Estimates from a network trained on simulations for possibly hypothetical materials (not first-principles results).

Crystal  Symmetry  System  Theory  Result
rhombohedral La₄N₃(101̄7)  No. 166  -  ML-r2SCAN  E_ads(Cl) from r2SCAN -3.43 eV
Nb2Mn3Pt  P63/mmc  (11-21) surface  ML-RPBE  RPBE ΔE_ads(*H) -0.73 eV
orthorhombic NiRhSn₂(110)  No. 26  -  ML-r2SCAN  r²SCAN adsorption energy of H₂O -0.37 eV
CeNiCuSn2  P4/nmm  (112) surface  ML-RPBE  RPBE ΔE_ads(*H) -0.45 eV
hexagonal BiBO₃(112̄0)  No. 173  -  ML-r2SCAN  E_ads(O) from r2SCAN 2.97 eV
cubic LaZn₆Sn(110)  No. 225  -  an ML model of the study of adsorption in HSE06+D4 (starting from r2SCAN's structures)  E_ads(N) from HSE06+D4 -0.46 eV
orthorhombic SrMnSiO₅(010)  No. 64  -  an ML model of the study of adsorption in HSE06+D4 (starting from r2SCAN+rVV10's structures)  E_ads(O) from HSE06+D4 3.28 eV
tetragonal Mg₃Ge(110)  No. 86  -  ML-RPBE  RPBE ΔE_ads(*O) -1.61 eV
tetragonal AlGe₂(001)  No. 141  -  ML-RPBE  RPBE ΔE_ads(*N) 0.34 eV
orthorhombic BaB₂C₁₆(170)  No. 65  -  ML-RPBE  RPBE ΔE_ads(*H) -0.50 eV
TaFe2Pt  I-4m2  (112) surface  ML-RPBE  RPBE ΔE_ads(*H) -0.57 eV
Sr3Ir  P63/mmc  (0001) surface  ML-r2SCAN  E_ads(C) from r2SCAN 2.82 eV
cubic Ta₂ReFe(110)  No. 225  -  an ML model of the study of adsorption in HSE06 (starting from r2SCAN's structures)  HSE06 adsorption energy of H -1.10 eV
tetragonal MnPd₈(301)  No. 139  -  ML-RPBE  E_ads of CO (RPBE) -1.59 eV
orthorhombic GdZn₃O₄(010)  No. 65  -  ML-r2SCAN  r²SCAN adsorption energy of NH₃ -0.93 eV
tetragonal Pt₂IrGa(103)  No. 139  -  ML-RPBE  RPBE ΔE_ads(*H) -0.40 eV